A fitted model's guesses for real and hypothetical materials

1. TiSe (10-10)/Ru7B3 (10-10): ML-r2SCAN+rVV10 (remark: this method failed a lab check) work per unit area to separate the interface into two free surfaces 3.07 J/m^2
2. Gd3BiO3 (100)/HfPdSn (110): ML-r2SCAN+rVV10 (remark: this method failed a lab check) work per unit area to separate the interface into two free surfaces 1.99 J/m^2
3. Ta3B2 (100)/hexagonal MoS2 (0001): ML-r2SCAN+rVV10 (remark: this method failed a lab check) work per unit area to separate the interface into two free surfaces 1.83 J/m^2
4. PaAs (100)/SiGe (110): ML-r2SCAN+rVV10 (remark: this method failed a lab check) work per unit area to separate the interface into two free surfaces 1.81 J/m^2
5. Fm-3m CaO(100) on I-42d MgGeP2(001): ML-r2SCAN+rVV10 (remark: this method failed a lab check) work per unit area to separate the interface into two free surfaces 0.74 J/m^2
6. SrF2 (111)/ThRuSn (100) [F-43m]: ML-r2SCAN+rVV10 (remark: this method failed a lab check) work per unit area to separate the interface into two free surfaces 0.62 J/m^2
7. C2/m As2Te3(001) on C2/m Pt3Si(10-1): ML-r2SCAN+rVV10 (remark: this method failed a lab check) work per unit area to separate the interface into two free surfaces 1.55 J/m^2
8. WS2 (0001)/Li2Te (110), coincidence cell 3: ML-r2SCAN+rVV10 (remark: this method failed a lab check) work per unit area to separate the interface into two free surfaces 0.20 J/m^2
9. TiSe (10-10)/MoO2 (001) [P2_1/m]: ML-r2SCAN+rVV10 (remark: this method failed a lab check) work per unit area to separate the interface into two free surfaces 1.61 J/m^2
10. P42/nmc ZrO2(100) on I-42d CuGaTe2(110): ML-r2SCAN+rVV10 (remark: this method failed a lab check) work per unit area to separate the interface into two free surfaces 0.86 J/m^2
11. Pn-3m Cu2O(110) on I41/amd Mg2NF(101): ML-r2SCAN+rVV10 (remark: this method failed a lab check) work per unit area to separate the interface into two free surfaces 1.77 J/m^2
12. InGaO3 (0001)/Yb3Si5 (10-10): ML-r2SCAN+rVV10 (remark: this method failed a lab check) work per unit area to separate the interface into two free surfaces 2.32 J/m^2
13. Fm-3m Pb(111) on P212121 BaSiO3(001): ML-r2SCAN+rVV10 (remark: this method failed a lab check) work per unit area to separate the interface into two free surfaces 0.45 J/m^2
14. Nb3Au (111)/CoPt (001): ML-r2SCAN+rVV10 (remark: this method failed a lab check) work per unit area to separate the interface into two free surfaces 4.88 J/m^2
15. Pb (110)/hexagonal NbN (10-11): ML-r2SCAN+rVV10 (remark: this method failed a lab check) work per unit area to separate the interface into two free surfaces 2.27 J/m^2
16. TiC (100)/NbP (103): ML-r2SCAN+rVV10 (remark: this method failed a lab check) work per unit area to separate the interface into two free surfaces 1.76 J/m^2
17. In4Te3 (100)/BiOI (001), coincidence cell 2: ML-r2SCAN+rVV10 (remark: this method failed a lab check) work per unit area to separate the interface into two free surfaces 0.20 J/m^2
18. P2/c GdTaO4(11-1) on R-3m Sb2Te3(0001): ML-r2SCAN+rVV10 (remark: this method failed a lab check) work per unit area to separate the interface into two free surfaces 0.34 J/m^2
19. TiGe2 (001)/SrIn2P2 (0001): ML-r2SCAN+rVV10 (remark: this method failed a lab check) work per unit area to separate the interface into two free surfaces 1.83 J/m^2
20. TaO2 (110)/NiSb2 (101): ML-r2SCAN+rVV10 (remark: this method failed a lab check) work per unit area to separate the interface into two free surfaces 0.91 J/m^2
21. Ti2AlN (0001)/Rb2HgO2 (001): ML-r2SCAN+rVV10 (remark: this method failed a lab check) work per unit area to separate the interface into two free surfaces 0.70 J/m^2
22. CuAu (001)/CsICl2 (12-32): ML-r2SCAN+rVV10 (remark: this method failed a lab check) work per unit area to separate the interface into two free surfaces 1.37 J/m^2
23. Pm-3m MgAg(111) on Fm-3m Ag(111): ML-r2SCAN+rVV10 (remark: this method failed a lab check) work per unit area to separate the interface into two free surfaces 2.01 J/m^2
24. TlInS2 (0001)/TlAlF4 (001): ML-r2SCAN+rVV10 (remark: this method failed a lab check) work per unit area to separate the interface into two free surfaces 0.26 J/m^2